amorphous Sb50Ge43Mg7 oxide
functional: ML-r2SCAN+rVV10
remark: a learned potential made the glass
mean coordination of the cations: 4.80